Within ML-r2SCAN shifted to the HSE06 gap, CaMgHf2N4 (space group R-3m, #166) is found to have a theoretical maximum power conversion efficiency of a 0.5 μm thick solar cell from direct absorption of 4.7 %.

CuPdSbS3 (space group P212121) was studied in ML-r2SCAN+rVV10 shifted to the HSE06 gap, where its theoretical maximum power conversion efficiency of a 0.5 μm thick solar cell from direct absorption equals 28.8 %.

Within ML-r2SCAN+U shifted to the HSE06 gap, MnLuO3 (space group C2/c, #15) is found to have a theoretical maximum power conversion efficiency of a 0.5 μm thick solar cell from direct absorption of 13.1 %.

Within ML-r2SCAN shifted to the HSE06 gap + spin-orbit coupling, BaHfUS3O3 (space group P-1, #2) is found to have a theoretical maximum power conversion efficiency of a 0.5 μm thick solar cell from direct absorption of 19.8 %.

Within ML-r2SCAN shifted to the HSE06 gap, Si11Sn11P10 (space group R3, #146) is found to have a theoretical maximum power conversion efficiency of a 0.5 μm thick solar cell from direct absorption of 16.5 %.

Within ML-r2SCAN shifted to the HSE06 gap, K2BrCl8 (space group C2/m, #12) is found to have a theoretical maximum power conversion efficiency of a 0.5 μm thick solar cell from direct absorption of 3.4 %.

Sm2SrZrO6 (space group P1, #1) was studied in ML-r2SCAN+U shifted to the HSE06 gap, where its theoretical maximum power conversion efficiency of a 0.5 μm thick solar cell from direct absorption equals 0.1 %.

Within ML-r2SCAN shifted to the HSE06 gap, Ti7In8SiO28 (space group P-1) is found to have a theoretical maximum power conversion efficiency of a 0.5 μm thick solar cell from direct absorption of 0.0 %.

Within ML-r2SCAN shifted to the HSE06 gap, CaLa2PtO6 (space group Pna21, #33) is found to have a theoretical maximum power conversion efficiency of a 0.5 μm thick solar cell from direct absorption of 0.2 %.

Within ML-r2SCAN shifted to the HSE06 gap + spin-orbit coupling, Ba2SmNbO6 (space group Fm-3m, #225) is found to have a theoretical maximum power conversion efficiency of a 0.5 μm thick solar cell from direct absorption of 0.0 %.

Within ML-r2SCAN shifted to the HSE06 gap, ZnBe(PO4)F (space group Cc, #9) is found to have a theoretical maximum power conversion efficiency of a 0.5 μm thick solar cell from direct absorption of 0.1 %.

C5H4NO3PPb (space group P-1, #2) was studied in ML-r2SCAN+rVV10 shifted to the HSE06 gap, where its theoretical maximum power conversion efficiency of a 0.5 μm thick solar cell from direct absorption equals 0.1 %.

KRbB2Br8 (space group P-3) was studied in ML-r2SCAN+rVV10 shifted to the HSE06 gap, where its theoretical maximum power conversion efficiency of a 0.5 μm thick solar cell from direct absorption equals 0.0 %.

Cs3OBr (space group Pm-3m) was studied in ML-r2SCAN+rVV10 shifted to the HSE06 gap, where its theoretical maximum power conversion efficiency of a 0.5 μm thick solar cell from direct absorption equals 12.3 %.

Within ML-r2SCAN shifted to the HSE06 gap, FeSeS (space group P213, #198) is found to have a theoretical maximum power conversion efficiency of a 0.5 μm thick solar cell from direct absorption of 13.3 %.

Within ML-r2SCAN shifted to the HSE06 gap, Sr6La2USb6O21 (space group Pnma, #62) is found to have a theoretical maximum power conversion efficiency of a 0.5 μm thick solar cell from direct absorption of 4.1 %.